Compound  Symmetry  System  Theory  Remark  Result
Li3Ac2V6Au3O24  P21, no. 4  -  ML-DFT (r2SCAN)  without LO-TO splitting  maximum zone-center phonon frequency (no LO-TO splitting) 976 cm-1
La6Ag2Al  Immm  -  ML-DFT (r2SCAN)  -  plasma frequency ωp 1.7 eV
Zn5P2  C2/c  (100) surface  ML-DFT (r2SCAN)  -  work function Φ 4.4 eV
VSi  P4/mmm  (104) surface  ML-DFT (r2SCAN)  -  work function Φ 4.4 eV
(010)-oriented NiCu4O5 surface  Cc, no. 9  -  ML-DFT (r2SCAN)  -  E_vac − E_VBM 5.3 eV
Na3InF6  P21/c  -  ML-DFT (r2SCAN)  -  r2SCAN high-frequency relative permittivity 2.0
La4Sb7Pt7Rh2  R-3  -  ML-DFT (r2SCAN)  -  enthalpy of formation -1.0 eV/atom
AgScSe2  P-3m1, no. 164  -  ML-r2SCANh  -  clamped-ion dielectric permittivity ε(∞) 9
Sc2AgAlS5  Cmc21, no. 36  -  ML-DFT (r2SCAN)  -  shear modulus of elasticity 27 GPa
(100)-oriented ZrNi4Zn8 surface  I4/mmm, no. 139  -  ML-DFT (r2SCAN)  -  work function Φ 4.3 eV
Rb3UF7  Cm, no. 8  -  ML-hybrid DFT (HSE06)  -  clamped-ion dielectric permittivity ε(∞) 2.1
Ga3Ir2Pt6Se15F13  P-1, no. 2  -  ML-r2SCAN+rVV10  -  electron effective mass 1.2 m_0
SiC  P63, no. 173  Sb_Si defect  ML-r2SCAN with HSE06 band edges  further charges may be stable  (0/−1) charge transition level above the VBM 2.9 eV
(10-11)-oriented NbReSi surface  P-62m, no. 189  -  ML-DFT (r2SCAN)  -  γ_surf 2.6 J/m^2
Mg2Si(110)/Ho2O3(110) interface  -  -  ML-r2SCAN+rVV10 with HSE06 band edges  4f levels left out  valence-band offset (Mg2Si minus Ho2O3) 4.0 eV
NbPtSi/Si(001) interface, with In segregated at the interface  -  -  ML-DFT (r2SCAN)  -  interface energy per unit area 1.2 J/m^2